Surrogate-model predictions

ML-predicted r²SCAN+rVV10 gives cubic TiC(100) deposited on cubic SiC2N4(100) (remark: this method failed a lab check: work of separation) a work of separation of 0.88 J/m².
ML-predicted r²SCAN+rVV10 gives delafossite PtCoO2(0001) deposited on rhombohedral Y2C(10-14) a work of separation of 4.85 J/m².
ML-predicted r²SCAN+rVV10 predicts that pyrochlore Bi2Ir2O7(100) deposited on orthorhombic Gd3NbO7(010) (remark: this method failed a lab check: work of separation) has a work of separation of 1.58 J/m².
ML-predicted r²SCAN+rVV10 gives tetragonal Ta4N5(100) deposited on trigonal SrMg2As2(10-11) (remark: this method failed a lab check: work of separation) a work of separation of 1.3 J/m².
ML-predicted r²SCAN+rVV10 predicts that I4/mmm Pt2Si(100) on Fm-3m AgBr(100) (remark: this method failed a lab check: work of separation) has a work of separation of 1.22 J/m².
ML-predicted r²SCAN+rVV10 predicts that hcp Os(10-10) deposited on CsCl-type TmTl(110) has a work of separation of 3.72 J/m².
ML-predicted r²SCAN+rVV10 gives trigonal BiPO4(10-10) deposited on orthorhombic Ag2GeS3(100) a work of separation of 0.4 J/m².
ML-predicted r²SCAN+rVV10 gives monoclinic MnPS3(001) deposited on trigonal SnSe2(0001) a work of separation of 0.23 J/m².